# Surrogate-model predictions for known or invented materials (not calculations)

monoclinic Ga2S3 (space group #9), C incorporated on the Ga sublattice, growth conditions giving the lowest defect formation energy by ML-r2SCAN with HSE06 band edges (remark: further charges may be stable) => formation energy ΔE_f with the Fermi level at the center of the bandgap 2.3 eV
orthorhombic Ti3SnO8 (space group #71), F incorporated on the Sn sublattice by an ML model of the study of a defect (r2SCAN, against HSE06's band edges) (remark: further charges may be stable) => defect formation energy for a midgap Fermi level, minimized over the allowed atomic chemical potentials 3.3 eV
cubic BaSiO3 (space group #221), Si self-interstitial, growth conditions giving the lowest defect formation energy by ML-r2SCAN with HSE06 band edges (remark: further charges may be stable) => formation energy ΔE_f with the Fermi level at the center of the bandgap 2.7 eV
orthorhombic Ge3I4Br2 (space group #43), F incorporated on the I sublattice by an ML model of the study of a defect (r2SCAN+rVV10, against HSE06's band edges, with one trapped carrier's self-interaction removed) (remark: further charges may be stable) => defect formation energy for a midgap Fermi level, minimized over the allowed atomic chemical potentials 1.0 eV
triclinic WO3 (space group #2), Nb incorporated on the W sublattice, growth conditions giving the lowest defect formation energy by ML-r2SCAN with HSE06 band edges (remark: further charges may be stable) => formation energy ΔE_f with the Fermi level at the center of the bandgap 1.4 eV
C6H4B2N2SeCl6 (space group C2/c), Ga on C's site by an ML model of the study of a defect (r2SCAN+rVV10, against HSE06's band edges) (remark: further charges may be stable) => defect formation energy for a midgap Fermi level, minimized over the allowed atomic chemical potentials 3.9 eV
orthorhombic Y3GaS6 (space group #36), Cr incorporated on the Ga sublattice, growth conditions giving the lowest defect formation energy by ML-r2SCAN with HSE06 band edges (remark: further charges may be stable) => formation energy ΔE_f with the Fermi level at the center of the bandgap 1.0 eV
ZrNiSn (space group F-43m), As on Sn's site, in the growth that favours it most by ML-r2SCAN with HSE06 band edges (remark: further charges may be stable) => formation energy ΔE_f with the Fermi level at the center of the bandgap -0.2 eV
orthorhombic CaSiN2, La incorporated on the Ca sublattice, growth conditions giving the lowest defect formation energy by ML-r2SCAN with HSE06 band edges (remark: further charges may be stable) => formation energy ΔE_f with the Fermi level at the center of the bandgap 0.1 eV
monoclinic Bi2(SeO3)3 (space group #14), F incorporated on the O sublattice, growth conditions giving the lowest defect formation energy by ML-r2SCAN with HSE06 band edges (remark: further charges may be stable) => formation energy ΔE_f with the Fermi level at the center of the bandgap 0.8 eV
SiS2 (space group I-42d), H on S's site, in the growth that favours it most by ML-r2SCAN with HSE06 band edges (remark: further charges may be stable) => formation energy ΔE_f with the Fermi level at the center of the bandgap 1.7 eV
Ba2B4Se13 (space group P21/c), F on Se's site, in the growth that favours it most by ML-r2SCAN with HSE06 band edges (remark: further charges may be stable) => formation energy ΔE_f with the Fermi level at the center of the bandgap 1.0 eV